Estimated by a model fitted to DFT

Within ML-predicted r2SCAN+rVV10, orthorhombic InVO4(010) with a tetragonal ScPO4(100) overlayer is found to have a work per unit area to separate the interface into two free surfaces of 1.9 J m⁻². cubic CuBr(111)A with an AlB2-type YSi2(10-11) overlayer was studied in ML-predicted r2SCAN+rVV10 (remark: this method failed a lab check: work of separation), where its work per unit area to separate the interface into two free surfaces equals 0.9 J m⁻².